Neural-network predictions for known or invented materials.

Crystal, Symmetry, Case, Method, Remark, Result
La2GaSi2, Immm, -, ML-DFT-r2SCAN, -, bulk modulus B_0 71 GPa
amorphous Pb54Hf34Al12 oxide, -, -, ML-DFT-r2SCAN, a learned potential made the glass, ε_s 20
MgHfZr4N6, P-3m1, (10-14) surface plane, ML-DFT-r2SCAN, -, vacuum work function 2.2 eV
interface between nickel(001) and spinel-structured magnesium aluminate (001), -, -, ML-r2SCAN+rVV10, this method failed a lab check, ideal work of separation (W_sep) 1.2 J/m²
Sr2O3, P21/c, -, ML-DFT-r2SCAN, -, orientation-averaged linear expansion coefficient α(300 K) 14 10⁻⁶/K
TiMnAuP, Pm, (011) surface plane, ML-r2SCAN+rVV10, -, vacuum work function 4.3 eV
non-crystalline Ge46Ga13Sb2Se39, -, -, ML-r2SCAN+rVV10, a learned potential made the glass, gravimetric density 5.0 g/cm3
ruthenium diarsenide (101)/barium hexafluorotitanate (10-10) heterojunction, -, -, ML-r2SCAN+rVV10 with HSE06 band edges, -, VBO (RuAs2 relative to BaTiF6) 5.6 eV